compound & symmetry & case & method & κ$_L$ (isotopically pure) [W/m-K] \\
\hline
monoclinic Sn$_2$Se$_7$O$_7$ & C2/c, monoclinic & temperature: 300 K & ML-r2SCAN+rVV10 & 1.0 \\
orthorhombic K$_3$UNb$_3$Cl$_2$O$_8$ & Pnma, orthorhombic & temperature: 300 K & ML-DFT-r2SCAN & 4 \\